Estimated by a model fitted to DFT

We ran ML-estimated HSE06 on one N atom in place of a host O atom and Cu substituting for Sc side by side in C-type Sc2O3 (remark: shallow levels aren't counted) and found that its ε(-2/-3) − E_V is 3.65 eV. We ran ML-predicted HSE06 on the 1NN complex of one Sr atom in place of a host Ga atom with Al on the Ga sublattice in InGaZnO4 (space group P2/m) (an ordered alloy) (remark: shallow levels aren't counted) and found that its transition level above valence band (0/-1) is 0.75 eV. When a complex of yttrium at a zinc site and a H_i interstitial in zinc-blende ZnTe is calculated with estimated HSE06 (remark: shallow levels aren't counted), the energy of the +2/0 transition above the valence band top is 0.73 eV. We ran surrogate HSE06 on the Zn_Ge-O_i complex in germanium (remark: shallow levels aren't counted) and found that its E(-1/-2) − E_VBM is 0.1 eV. When F in place of one O atom next to a Si_Sn substitution in rutile SnO2 (space group P42/mnm) is calculated with surrogate HSE06 (remark: shallow levels aren't counted), the +2/+1 level relative to the VBM is 0.11 eV. We ran surrogate HSE06 on I on O's site next to interstitial Mn in cuprite Cu2O (remark: shallow levels aren't counted) and found that its transition level above valence band (+2/+1) is 0.43 eV. We ran ML-estimated HSE06 on a complex of Ca substituting for Ga and C substituting for N at nearest-neighbour separation in α-GaN (remark: shallow levels aren't counted) and found that its -1/-2 ionization level above the VBM is 2.37 eV. When the Mo_Hf substitutional defect immediately neighbouring one W atom in place of a host Hf atom in monoclinic HfO2 is calculated with surrogate HSE06 (remark: shallow levels aren't counted), the position of the +3/+2 level above the VBM is 2.53 eV. We ran surrogate HSE06 on the 1NN complex of a single O atom replacing Si with B occupying one Si site in 4H-SiC (remark: shallow levels aren't counted) and found that its transition level above valence band (0/-1) is 1.82 eV. When an interstitial C atom next to the Si-on-Zr substitution in monoclinic ZrO2 is calculated with ML-predicted HSE06 (remark: shallow levels aren't counted), the +1/0 level, VBM-referenced is 3.2 eV. When P on Ge's site next to interstitial Co in argutite (GeO2) is calculated with ML-estimated HSE06 (remark: shallow levels aren't counted), the transition level above valence band (+3/+2) is 1.89 eV. When a single N atom replacing Ge adjacent to the Sb-on-Ge substitution in zinc-blende SiGe (an ordered alloy) is calculated with ML-estimated HSE06 (remark: shallow levels aren't counted), the +1/0 charge-state transition energy above the VBM is 0.23 eV. When the O_i defect adjacent to Cl substituting for O in α-Al2O3 is calculated with ML-HSE06 (remark: shallow levels aren't counted), the location of ε(+3/+2) above the valence band edge is 0.15 eV. When a vanadium interstitial next to Te substituting for O in alpha-SnO (space group P4/nmm, #129) is calculated with surrogate hybrid DFT (HSE06) (remark: shallow levels aren't counted), the (+3/+2) triple donor level above the valence band is 0.4 eV. We ran surrogate HSE06 on C on O's site next to interstitial O in monoclinic Ga2O3 (remark: shallow levels aren't counted) and found that its 0/-2 thermodynamic level (from VBM) is 3.79 eV. When La on Hf's site next to Ti on Zr's site in HfZrO4 (space group Pc) (an ordered alloy) is calculated with surrogate HSE06 (remark: shallow levels aren't counted), the E(+1/0) − E_VBM is 0.69 eV. When a complex of an extra, interstitial C atom and a Ni interstitial in ZrSiO4 (space group I41/amd) is calculated with estimated HSE06 (remark: shallow levels aren't counted), the transition level above valence band (-1/-2) is 4.8 eV. When Zn substituting for Al next to a Zr atom occupying an Al site in wurtzite AlN is calculated with ML-estimated HSE06 (remark: shallow levels aren't counted), the transition level above valence band (0/-1) is 5.08 eV. We ran ML-predicted HSE06 on a complex of a Fe_Zn substitution and strontium on the zinc site in wurtzite ZnO (remark: shallow levels aren't counted) and found that its +2/+1 ionization level above the VBM is 0.09 eV. We ran estimated HSE06 on the Ag_Si substitutional defect in the first coordination shell of Sr at a site normally held by Si in β-Si3N4 (remark: shallow levels aren't counted) and found that its ε(-2/-3) referenced to the valence band edge is 2.67 eV. We ran ML-predicted HSE06 on a nickel interstitial beside aluminum substituting for silicon in orthorhombic Si2N2O (remark: shallow levels aren't counted) and found that its thermodynamic charge transition level (+1/0) from the valence band is 1.16 eV. We ran ML-estimated HSE06 on a nearest-neighbor pair of Si on the As site and a Re_Ga substitution in zinc-blende GaAs (remark: shallow levels aren't counted) and found that its transition level above valence band (+1/0) is 0.63 eV. When substitutional C on the Cd sublattice next to Sn on the Cd site in cubic CdTe is calculated with ML-predicted HSE06 (remark: shallow levels aren't counted), the (+2/0) level measured from the valence band maximum is 0.92 eV. When Ge in place of one Mo atom next to Nb replacing a Mo atom in 2H-MoS2 (space group P63/mmc) is calculated with ML-HSE06 (remark: shallow levels aren't counted), the thermodynamic charge transition level (-2/-3) from the valence band is 1.23 eV.